Approximate values: calculated results with some random noise added.

For Ag with Cr in solid solution (500 K), the grain boundary segregation energy for the lowest-energy site at the approximate r2SCAN meta-GGA level of theory is about -0.1 eV.
At the approximate r2SCAN meta-GGA level, the grain boundary segregation energy for the lowest-energy site for N in Mo at 750 K is about -2.21 eV.
Checked the approximate r2SCAN meta-GGA grain boundary segregation energy for the lowest-energy site for Ru with Au in solid solution (900 K) and got about -1.0 eV.
The approximate r2SCAN meta-GGA grain boundary segregation energy for the lowest-energy site for Si in Ta at 650 K is about -1.61 eV.
In the approximate r2SCAN meta-GGA description of Cu with Ru in solid solution (600 K), the grain boundary segregation energy for the lowest-energy site is -0.40 eV.
[approximate r2SCAN meta-GGA] The grain boundary segregation energy for the lowest-energy site for Ti with Nb in solid solution (600 K) is about -0.4 eV.
Modelling Ni with C in solid solution (650 K) with approximate r2SCAN meta-GGA, one finds that the grain boundary segregation energy for the lowest-energy site is about -0.67 eV.
The predicted grain boundary segregation energy for the lowest-energy site for Pt with S in solid solution (850 K), using approximate r2SCAN meta-GGA, is -1.83 eV.
For the grain boundary segregation energy for the lowest-energy site of K in an hcp Co matrix (T = 800 K), approximate r2SCAN meta-GGA yields about -1.22 eV.
Turning to K in an hcp Co matrix (T = 800 K), the approximate r2SCAN meta-GGA grain boundary segregation energy for the lowest-energy site amounts to about -1.48 eV.
